| Crystal | Symmetry | Case | Functional | Remark | Result |
|---|---|---|---|---|---|
| Bi4Te5O | Cm | - | ML-r2SCAN meta-GGA | - | electronic permittivity 19.2 |
| monoclinic Y₃CoAu | C2/m | - | ML-r2SCAN meta-GGA | - | bulk modulus 61 GPa |
| Co₂FeGa (100) (Fm3̄m) on Bi₂Te₃ (0001) (R3̄m) | - | - | ML-r²SCAN+rVV10 with HSE06 band edges | this method failed a lab check | electron barrier -0.63 eV |
| orthorhombic Ca₇GeN₆ | Pbcn | - | ML-r2SCAN meta-GGA | - | electronic permittivity 5.47 |
| amorphous Al66Ta20Si14 oxide | - | - | ML-r2SCAN meta-GGA | a learned potential made the glass | estimated gap with tail states 3.93 eV |
| Os (0001)–zircon-structured HfSiO₄ (101) interface | - | - | ML-r²SCAN+rVV10 | this method failed a lab check | work of separation 1.25 J/m² |
| Ba₃P₂O₈ (0001) (R3̄m) deposited on CaMg₂N₂ (0001) (P3̄m1) | - | - | ML-r²SCAN+rVV10 with HSE06 band edges | - | valence offset (film less substrate) -3.79 eV |
| Sr3V6Al2 | Im-3m | - | ML-r2SCAN meta-GGA | - | plasma frequency 1.91 eV |
| rhombohedral CsKAs | R3̄m | V_As⁰ center, at the As-rich extreme | ML-r2SCAN meta-GGA | - | formation energy 1.69 eV |
| La2BiSb4 | P-4m2 | - | ML-r²SCAN+rVV10 | - | estimated band gap 0.00 eV |
| triclinic GaHfF₇ | P1̄ | F interstitial migration, ion charge: 1, path: the easiest | ML-HSE06 on a learned potential's paths | - | migration barrier 0.41 eV |
| tetragonal NbO(TaO₄) | P4/n | T/K = 300 | ML-r2SCAN meta-GGA | - | isotopically pure lattice thermal conductivity 6.5 W/(m K) |
| Mo3Ge on InGaAs2(001) | - | - | ML-r2SCAN meta-GGA | - | interface energy 1.30 J/m² |
| monoclinic La₄Cu₂N | C2/m | - | ML-r2SCAN meta-GGA | - | bulk modulus 50.4 GPa |
| interface between Zr₀.₈Cd₀.₂O₁.₅₄N₀.₁₇ and GaN | - | - | ML-r²SCAN with hybrid band edges | a learned potential made the glass; this method failed a lab check | electron barrier 0.96 eV |
| cubic AuF₃ | P2₁3 | - | ML-optB86b-vdW | - | formation energy -1.05 eV per atom |
| KBaScSiO5 | P63/mmc | - | ML-r2SCAN meta-GGA | without LO-TO splitting | highest zone-center phonon 1002 cm⁻¹ |
| Ti₂InN (0001) (P6₃/mmc)/Zr₃GeO₈ (103) (I4̄2m) | - | - | ML-r²SCAN+rVV10 | this method failed a lab check | work of separation 3.38 J/m² |
| amorphous Ge31Ga17S45Te7 | - | - | ML-HSE06 hybrid DFT | a learned potential made the glass | estimated gap without tail states 2.14 eV |
| orthorhombic SrAuPb | Cmmm | - | ML-r2SCAN meta-GGA | - | plasma frequency 3.94 eV |
| triclinic SrLaEuNbO₆(1 0 0) surface | P1̄ | - | ML-r2SCAN meta-GGA | - | ionization energy 1.84 eV |
| trigonal GeSnHBr | P3m1 | - | ML-r²SCAN+rVV10 | - | shear modulus 12.3 GPa |
| SrMg₂As₂ (0001) (P3̄m1) deposited on Zn₂SiO₄ (213̄1) (R3̄) | - | - | ML-r²SCAN+rVV10 with HSE06 band edges | - | valence offset (film less substrate) 3.24 eV |
| P4/nmm LaOF(101) on P63/mmc MoSe2(0001) | - | - | ML-r²SCAN+rVV10 with HSE06 band edges | - | valence offset (film less substrate) -1.42 eV |
| RuO₂ (100) (P4₂/mnm) on ZrO₂ (001) (P4₂/nmc) | - | - | ML-r²SCAN+rVV10 with HSE06 band edges | this method failed a lab check | electron barrier 2.83 eV |
| tetragonal Be₂SnSiAs₄ | I4̄ | Li_Be center | an ML model of the study of a defect (r²SCAN, against HSE06's band edges) | further charges may be stable | defect's formation energy in mid-gap, under the growth that favours it 0.46 eV |
| trigonal VNiSb | P3̄m1 | - | ML-r²SCAN+rVV10 | - | formation energy -0.20 eV per atom |
| orthorhombic CaYCuTeSe₂ | Cmcm | Sb_Te center, at the chemical potential limit most favorable to the defect | ML-r²SCAN+rVV10 with HSE06 band edges | further charges may be stable | formation energy with Fermi level in mid gap 1.26 eV |
| orthorhombic TiRhAs | Pnma | - | ML-HSE06 hybrid DFT | - | estimated band gap 0.00 eV |
| tetragonal Mn₂BeSiO₄ | I4̄2m | Si_Be center | ML-HSE06 hybrid DFT | further charges may be stable | transition level above valence band (0/-1) 2.49 eV |
| rhombohedral Rb₃Bi₃PuS₈ | R3̄m | - | ML-r²SCAN+rVV10 | - | estimated band gap 0.92 eV |
| Rh2Si on GaN(000-1) | - | - | ML-r2SCAN meta-GGA | - | interface energy 1.81 J/m² |